These calculated values have been blurred a little, so none is exact.

At the approximate HSE06 level, the transition level above valence band (0/-1) for a nitrogen atom occupying an oxygen lattice site in beta-Ga$_{2}$O$_{3}$ (No. 12) is about 2.7 eV.
In the case of monolayer HfSe$_{3}$ stacked on monolayer BiITe (remark: this method failed a lab check: barrier for holes), the hole barrier from the lower sheet into the upper from approximate r²SCAN+rVV10 with HSE06 band edges is 0.49 eV.
Using approximate r²SCAN (VASP, unrelaxed), we find that the segregation energy from the bulk for As substituting for Si in atomic layer 2 of the interface between amorphous Ti$_{0.50}$Si$_{0.50}$ and Si (site 1, coordinated by 1 Ti and 4 Si, sample 11) is about -0.41 eV.
The short answer is that the approximate r²SCAN+rVV10 with HSE06 band edges hole barrier from the lower sheet into the upper for HfSSe on WSi2N4 (remark: this method failed a lab check: barrier for holes) is 0.5 eV.
The approximate r²SCAN with hybrid band edges hole barrier for amorphous Ta0.8Hf0.2O2.06N0.23 on GaN (remark: a learned potential made the glass) is 0.74 eV.
Entry for substitutional Pb on Ge or Si sites at the Si$_{0.5}$Ge$_{0.5}$/Ge(001) interface (1.55×10¹⁴ per cm²) (remark: the alloy is an ordered stand-in): approximate r2SCAN segregation energy (from the interior of Ge) = 0.04 eV.
When B_Si at the a-Ti$_{0.50}$Si$_{0.50}$/Si contact (plane 5, site 4, 4 Si neighbours, sample 1) is treated with approximate HSE06+SOC, the shift of the electron barrier is about 0.92 eV.
This section concerns a bismuth-vacancy complex in Ge, whose transition level below conduction band (0/-1) in approximate HSE06 is about 0.7 eV.
With the approximate PBE0 functional, the binding energy (positive if they attract) (Hf_Ge(0) + Hf_Ge(+1) → Hf_Ge–Hf_Ge(+1)) for a hafnium atom occupying a germanium lattice site next to a hafnium atom occupying a germanium lattice site in alpha-quartz GeO$_{2}$ (No. 152) works out to about 0.41 eV.
Estimated electron barrier from the first layer into the second for the interface of InAlAs (In content 87.5%) with InGaAs (In content 62.5%), pseudomorphic on In$_{0.9375}$Ga$_{0.0625}$As(001) (approximate HSE06+SOC): -0.07 eV.
What does approximate HSE06 give for the metastable transition level below conduction band (+3/+2) of a scandium atom occupying a zirconium lattice site next to a chlorine atom occupying an oxygen lattice site in m-ZrO$_{2}$? 4.85 eV.
